Crystal & Space group & Method & Remark & Estimated VBM–CBM gap [eV] \\
\hline
orthorhombic Al2SiTe & Pna21, No. 33 & ML-HSE06 hybrid DFT & - & 1.69 \\
tetragonal MnNbAs2 & I-42d, No. 122 & ML-HSE06+D3 & - & 0.00 \\
orthorhombic Sn16O31 & Fmm2, No. 42 & ML-HSE06 hybrid DFT & - & 1.99 \\
orthorhombic AgNbO3 & Pnma, No. 62 & ML-HSE06 hybrid DFT & - & 2.79 \\
ErAs & Fm-3m & ML-HSE06 hybrid DFT & 4f levels left out & 0.00 \\
orthorhombic GaCrO5 & C2221, No. 20 & ML-HSE06+D3 & - & 2.71 \\
rhombohedral Tl2CoGeO6 & R3, No. 146 & ML-GW (G0W0 from r2SCAN) & - & 0.44 \\
monoclinic Li4La4TeSe2SO4 & C2/c, No. 15 & ML-GW (G0W0 from r2SCAN) & - & 3.68 \\
tetragonal MgAl2GeP4 & I-4, No. 82 & ML-evGW0 & - & 2.41 \\
Zn2Al2PN5 & Pmmn & ML-evGW0 & - & 4.53 \\
cubic NaRaGeTaO6 & F-43m, No. 216 & ML-HSE06 hybrid DFT & - & 5.01 \\
tetragonal Pd5Hg8Te2 & P-4m2, No. 115 & ML-HSE06 hybrid DFT & - & 0.00 \\
orthorhombic Y4As3N & Pmm2, No. 25 & ML-HSE06 hybrid DFT & - & 0.00 \\
trigonal Sc13SbSe6S12 & P-3m1, No. 164 & ML-HSE06 hybrid DFT & - & 1.04 \\
triclinic CrSi8As7S8 & P1, No. 1 & ML-DD-r2SCANH with spin-orbit coupling & - & 1.35 \\
monoclinic TeS2 & C2, No. 5 & ML-G0W0 with spin-orbit coupling & - & 1.97 \\